| formula | symmetry | case | theory | remark | result |
|---|---|---|---|---|---|
| bcc hafnium metal | - | dilute-limit Sn incorporation | ML-DFT (r2SCAN) | - | impurity solution energy relative to its pure element -0.94 eV |
| magnesium silicon lanthanum oxide glass (Mg0.46Si0.37La0.17O1.455) | - | - | an ML model of a learned potential | - | volumetric mass density 3.57 g/cm^3 |
| CuPO4 | C2/m | magnesium replacing copper (Mg_Cu) | ML-hybrid DFT (HSE06) | further charges may be stable | transition level ε(+/0) measured from the VBM 0.24 eV |
| Zn5Cd12GeTe6S12 | R-3m | - | ML-DFT (r2SCAN) | - | r2SCAN electronic dielectric constant 7.14 |
| Sc5Ga3Zn4O16 | P1 | hydrogen at an interstitial site (H_i) | an ML model of the study of a defect (r2SCAN, against HSE06's band edges) | further charges may be stable | defect formation energy for a midgap Fermi level, minimized over the allowed atomic chemical potentials 0.51 eV |
| Mg(0001) on VN(110) (rock salt structure) | - | - | ML-r2SCAN+rVV10 | this method failed a lab check | work of separation 2.46 J/m^2 |
| AlPSb (Sb content 25%)/GaAsSb (Sb content 43.75%) heterojunction (substrate: InP(001)) | - | - | ML-HSE06 + spin-orbit coupling | this method failed a lab check | conduction band lineup (GaAs0.5625Sb0.4375 measured from AlP0.75Sb0.25) 0.09 eV |
| WNa3F7(100) slab | Cm | from the bulk band edges | ML-hybrid DFT (HSE06) | - | IP 5.01 eV |
| amorphous Y52Ti45Si3 oxide | - | - | ML-r2SCAN with HSE06's shift | a learned potential made the glass; this method failed a lab check | predicted Tauc optical gap 4.44 eV |
| MgZn3O4 | Pmn21 | F on O's site, in the growth that favours it most | ML-r2SCAN with HSE06 band edges | further charges may be stable | formation energy (EF = Eg/2) -0.33 eV |
| hafnium zirconium aluminum boron oxide glass (Hf0.4Zr0.23Al0.21B0.16O1.815) | - | - | ML-r2SCAN+rVV10 | a learned potential made the glass | E_form -3.44 eV atom⁻¹ |
| SnRb2Si3O9(10-10) slab | P63/m | - | ML-DFT (r2SCAN) | - | IP 6.06 eV |